These calculated values have been blurred a little, so none is exact

| compound | symmetry | case | functional | remark | result |
|---|---|---|---|---|---|
| HfO2 | Pca21 | F on O's site next to a vacancy of Hf | approximate HSE | F_O–v_Hf(-5) may not be converged; F_O–v_Hf can rearrange into a lower defect; v_Hf(-4) may not be converged; v_Hf can rearrange into a lower defect | binding energy (positive if they attract) (F_O(-1) + v_Hf(-4) → F_O–v_Hf(-5)) 0.66 eV |
| 4H-SiC | P6_3mc | F_C-Sc_Si associate | approximate HSE | - | binding energy (positive if they attract) (F_C(+1) + Sc_Si(-1) → F_C–Sc_Si(0)) 1.96 eV |
| diamond cubic Si | Fd-3m | Se on Si's site next to Se on Si's site | approximate HSE | - | binding energy (positive if they attract) (Se_Si(+1) + Se_Si(+1) → Se_Si–Se_Si(+2)) 1.43 eV |
| h-BN | P6_3/mmc | C_N-v_N associate | approximate HSE | C_N–v_N(-1) has rearranged away from the named sites | binding energy (positive if they attract) (C_N(-1) + v_N(0) → C_N–v_N(-1)) 0.5 eV |